double perovskite Ba2ScSbO6, (110) slab, from the bulk band edges | ML-DFT-HSE06 | conduction band minimum below the vacuum level 1.78 eV
LaNaOTe (P4/nmm, No. 129) | ML-DFT-r2SCAN | electronic polarizability α_e 13.1 Å³ per formula unit